Estimated by a model fitted to DFT

crystal, theory, remark, ideal work of separation [J/m²]
HoRh(110)/Pd3Sn(110) junction, ML-estimated r²SCAN+rVV10, -, 3.3
Cmcm NiB(111) on I41/amd CaCrO4(110), ML-estimated r²SCAN+rVV10, this method failed a lab check: work of separation, 0.9
Ta2C(01-11)/SbI3(01-12) junction, ML-estimated r²SCAN+rVV10, this method failed a lab check: work of separation, 1.8
P63/mcm Ti5Si3(0001) on Fd-3m YPt2(100), ML-estimated r²SCAN+rVV10, -, 3.6
ZrSi(010)/RuO2(100) junction, ML-estimated r²SCAN+rVV10, -, 3.4
Pt3Si(10-1)/Ta4AlC3(0001) junction, ML-estimated r²SCAN+rVV10, -, 4.6
P21/m TaS3(10-1) on P63/mmc Zn(0001), ML-estimated r²SCAN+rVV10, -, 0.4
CrO2(110)/CdSiAs2(101) junction, ML-estimated r²SCAN+rVV10, this method failed a lab check: work of separation, 0.9
Hf3Te2(001)/NbGa3(112) junction, ML-estimated r²SCAN+rVV10, -, 0.9
LiBr(110)/TbNiSb(110) junction, ML-estimated r²SCAN+rVV10, -, 0.7
film of TiN(001) on Si-ended Mo3Si(110) (A15 type), ML-estimated r²SCAN+rVV10, "this method has passed no lab check, and failed one on pairs that react", 1.7
BaCl2(001)/NaInSe2(01-12) junction, ML-estimated r²SCAN+rVV10, -, 0.4